- a-ZrO2 covered by crystalline HfNbN2: ML-r2SCAN (remark: a learned potential made the glass; this method failed a lab check) eWF 3.82 eV
- rhombohedral GaSiCN (R3m, #160), (11-20) surface, from the bulk band edges: ML-r2SCAN valence band maximum below the vacuum level 5.74 eV
- orthorhombic La2SeS2 (Immm, #71): ML-HSE06+D3 estimated bandgap energy 2.95 eV
- orthorhombic CsSbO2 (Pbcm, #57): ML-HSE06 estimated bandgap energy 4.08 eV
- Ni alloyed with Ru (T = 450 K): ML-r2SCAN Gibbs energy of GB segregation -0.23 eV
- orthorhombic CuCrCl4 (Pbca, #61): ML-HSE06+D3 formation energy per atom -1.13 eV atom⁻¹
- orthorhombic Cr2NiRh (Pmmn, #59): ML-r2SCAN ω_p 3.05 eV
- Pd(001)/Li2SiO3(100): ML-r2SCAN+rVV10 with HSE06 band edges Schottky barrier height for electrons 3.72 eV
- Zn4PSeIO (Cmc21): ML-r2SCAN incompressibility 61 GPa
- P63/mmc SrIn2P2(0001) on Fm-3m LiF(100): ML-r2SCAN+rVV10 (remark: this method failed a lab check) work of separation (WoS) 0.25 J m⁻²
- amorphous GeAsS (atomic ratio Ge:As:S = 67:14:19): ML-r2SCAN with HSE06's shift (remark: a learned potential made the glass; this method failed a lab check) estimated Tauc-plot optical bandgap 0.45 eV
- orthorhombic Mg7CdIn7Sb (Pmc21, #26), (120) surface: ML-RPBE E_ads of OH (RPBE) -1.16 eV
- tetragonal AgInTe2(110) with a rhombohedral GeSb2Te4(0001) overlayer: ML-r2SCAN+rVV10 (remark: this method failed a lab check) work of separation (WoS) 0.24 J m⁻²
- amorphous Si55Na45 oxide: ML-r2SCAN+rVV10 (remark: a learned potential made the glass) formation energy relative to the pure elements -2.73 eV atom⁻¹
- 2L-Ni3Zr2: ML-r2SCAN+rVV10 (remark: this method failed a lab check) reversible work of separation per unit interface area 0.387 J m⁻²
- CaMo2Ge2C (Pm): ML-r2SCAN formation energy per atom -0.24 eV atom⁻¹
- Na3Ca2La6Si8Ge8 (P4/mbm): ML-r2SCAN formation energy per atom -0.61 eV atom⁻¹
- rhombohedral Ac2SeF4 (R-3m, #166): ML-r2SCAN static dielectric constant κ 13.6
- ScNi on 4H-SiC(000-1): ML-r2SCAN specific interfacial energy 1.08 J m⁻²
- monoclinic PtBi3N (P21/m, #11): ML-r2SCAN+rVV10 formation energy per atom 0.01 eV atom⁻¹
- monoclinic RbAg3Se2 (C2/m, #12): ML-r2SCAN formation energy per atom -0.52 eV atom⁻¹
- tetragonal Yb3Ga7Fe2Sn2 (I4mm, #107): ML-r2SCAN estimated bandgap energy 0.00 eV
- Co3HgSb9As2 (Pbcn), Co and Sb on each other's sites, charge: 0: ML-r2SCAN swap energy ΔE_swap for two nearby atoms 3.42 eV
- NbRu4Sn3 (I4/mmm): ML-r2SCAN estimated bandgap energy 0.00 eV